Estimates for ideal, clean interfaces

hexagonal C(0001) on top of TaB2(10-12); ML-r²SCAN+rVV10; separation work: 1 J/m2
TmTl(111) on top of Ta2N(0001); ML-r²SCAN+rVV10; separation work: 3.3 J/m2